Machine-learning estimates, not calculations

[ML-predicted r²SCAN+rVV10] β-TeO3 (10-11) with a hexagonal Hf2S (0001) overlayer (remark: this method failed a lab check: work of separation): W_sep = 8.71 J m⁻²
[ML-predicted r²SCAN+rVV10] 4H SiC (0001)A with a hexagonal GaN (0001)A overlayer: W_sep = 4.15 J m⁻²
[ML-predicted r²SCAN+rVV10] Cd (0001)–YF3 (111) interface (remark: this method failed a lab check: a work of adhesion's change between two substrates): W_sep = 0.37 J m⁻²
[ML-predicted r²SCAN+rVV10] cubic HoTl (111) with a L12 NbIr3 (100) overlayer: W_sep = 4.05 J m⁻²
[ML-predicted r²SCAN+rVV10] hexagonal Pm (0001) with a CsCl-type TbZn (111) overlayer: W_sep = 2.28 J m⁻²
[ML-predicted r²SCAN+rVV10] Pm-3m RbGeI3(100) on P63/mmc YCuO2(11-20): W_sep = 0.68 J m⁻²
[ML-predicted r²SCAN+rVV10] TiO2 (101) (P42/mnm) with a CsCl-type YbIn (111) overlayer (remark: this method failed a lab check: work of separation): W_sep = 1.83 J m⁻²
[ML-predicted r²SCAN+rVV10] tetragonal Fe2B (001) with an orthorhombic IrGe (011) overlayer: W_sep = 3.3 J m⁻²
[ML-predicted r²SCAN+rVV10] Fm-3m Pt(100) on Pm-3m SmRh(100): W_sep = 4.61 J m⁻²
[ML-predicted r²SCAN+rVV10] monoclinic Ca3V2O8 (100) with a hexagonal MgB2 (0001) overlayer (remark: this method failed a lab check: work of separation): W_sep = 0.99 J m⁻²
[ML-predicted r²SCAN+rVV10] Tl(0001) on PbWO4(001) (scheelite structure) (remark: this method failed a lab check: a work of adhesion's change between two substrates): W_sep = 0.51 J m⁻²
[ML-predicted r²SCAN+rVV10] perovskite KMgH3 (110) with a TiO2 (112) (I41/amd) overlayer: W_sep = 1.11 J m⁻²
[ML-predicted r²SCAN+rVV10] rhombohedral CdCl2 (0001) with a cubic Ge (100) overlayer: W_sep = 0.19 J m⁻²
[ML-predicted r²SCAN+rVV10] tetragonal NiF2 (110) with a hexagonal GdInO3 (10-10) overlayer: W_sep = 1.31 J m⁻²
[ML-predicted r²SCAN+rVV10] monoclinic Co2Al9 (101) with an α-Ti3AlC2 (0001) overlayer: W_sep = 3.99 J m⁻²
[ML-predicted r²SCAN+rVV10] Al3Sc (111)–Li2O (111) interface (remark: this method failed a lab check: a work of adhesion's change between two substrates): W_sep = 0.57 J m⁻²
[ML-predicted r²SCAN+rVV10] α-CdP2 (100) with a kesterite Cu2ZnSnS4 (001) overlayer: W_sep = 0.79 J m⁻²
[ML-predicted r²SCAN+rVV10] cubic BaZrO3 (100) with a cubic CoGa (110) overlayer (remark: this method failed a lab check: work of separation): W_sep = 1.36 J m⁻²
[ML-predicted r²SCAN+rVV10] orthorhombic AlInN2 (100) [wurtzite (11-20)] with a hexagonal ZrNi3 (0001) overlayer (remark: this method failed a lab check: work of separation): W_sep = 2.68 J m⁻²
[ML-predicted r²SCAN+rVV10] orthorhombic SiSe2 (110) with a cubic SrZrO3 (100) overlayer: W_sep = 0.39 J m⁻²
[ML-predicted r²SCAN+rVV10] orthorhombic CaCl2 (010) with a cubic PdCu3 (110) overlayer (remark: this method failed a lab check: work of separation): W_sep = 0.67 J m⁻²
[ML-predicted r²SCAN+rVV10] Pt (111)–HfC (001) interface (remark: this method has passed no lab check, and failed one on pairs that react): W_sep = 3.63 J m⁻²
[ML-predicted r²SCAN+rVV10] cubic PbS (111) with a hexagonal WC (10-11) overlayer (remark: this method failed a lab check: work of separation): W_sep = 1.94 J m⁻²
[ML-predicted r²SCAN+rVV10] brownmillerite-type Ca2Al2O5 (010) with a bcc Cs (110) overlayer (remark: this method failed a lab check: work of separation): W_sep = 0.57 J m⁻²
[ML-predicted r²SCAN+rVV10] P6/mmm ZrB2(10-11) on P63/mmc Zr2InN(10-10): W_sep = 1.82 J m⁻²
[ML-predicted r²SCAN+rVV10] TiN (001)–Sr-terminated SrMoO3 (001) interface (remark: this method has passed no lab check, and failed one on pairs that react): W_sep = 0.91 J m⁻²
[ML-predicted r²SCAN+rVV10] tetragonal NiSi3P4 (100) with an orthorhombic AlGaN2 (100) [wurtzite (11-20)] overlayer: W_sep = 1.4 J m⁻²
[ML-predicted r²SCAN+rVV10] F-43m ZrCoBi(110) on P3121 Te(10-10): W_sep = 1.62 J m⁻²
[ML-predicted r²SCAN+rVV10] B2 YAg (110) with a cubic Mo3Ge (100) overlayer: W_sep = 2.92 J m⁻²
[ML-predicted r²SCAN+rVV10] cubic RbI (100) with a hexagonal GaN (10-10) overlayer: W_sep = 0.7 J m⁻²
[ML-predicted r²SCAN+rVV10] monoclinic TaON (100) with a tetragonal CaO2 (001) overlayer: W_sep = 1 J m⁻²
[ML-predicted r²SCAN+rVV10] perovskite Ti3AlC (110) with an orthorhombic BaPd (010) overlayer: W_sep = 1.82 J m⁻²